Machine-learning estimates (not simulated directly).

With ML-r2SCAN with HSE06 band edges, we obtain for NiP on GaN(10-10) (remark: this method failed a lab check) an electron injection barrier of 0.81 eV.

Calculations on a-Ta-Si-O (cation ratio Ta:Si = 86:14) with ML-DFT (r2SCAN) (remark: a learned potential made the glass) yield a static relative permittivity of 15.6.

Calculations on MgSb2O6 (Pmc21, orthorhombic) with ML-r2SCAN+U yield a heat of formation of -1.97 eV/atom.

Calculations on In2Al (P4/nmm, tetragonal) with ML-DFT (r2SCAN) yield a modulus of elasticity in shear of 9.7 GPa.

Calculations on La18Se8S4I3N9 (P-1) with ML-hybrid DFT (HSE06) yield an estimated band gap E_g of 2.23 eV.

Calculations on a film of MoB(001) on NaYS2(0001), fit 2 with ML-r2SCAN+rVV10 (remark: this method failed a lab check) yield an ideal work of separation (W_sep) of 0.43 J/m2.

Calculations on Sb as a dilute alloying solute in beta-W with ML-DFT (r2SCAN) yield a solution energy relative to the elemental solute of 1.92 eV.

With ML-r2SCAN with HSE06 band edges, we obtain for ZrCr2 on ZnTe(001) (remark: this method failed a lab check) an electron injection barrier of 1.17 eV.